Estimates, from a fitted model

# ML-estimated enthalpy of formation [eV/atom]
Y2GeBr2: -1.7
platinum(II) iodide (PtI2): -0.16
Ga7Ge3: -0.02
LiSmFe2O5: -2.4
K4S6SeAu: -0.9
Yb2Nd4S2O7: -3.5
CsKH3SeF3: -1.8
ZrC0.776Ge0.194: -1.0